{"formula": "amorphous Fe79B15Ta6", "xc": "ML-DFT-r2SCAN", "remark": "a learned potential made the glass; the modulus is about 15% above a fully relaxed glass's", "E-modulus [GPa]": 164}
{"formula": "a-Sr20.5Hf19.7O59.8", "xc": "ML-r2SCAN+rVV10", "remark": "a learned potential made the glass", "E-modulus [GPa]": 83}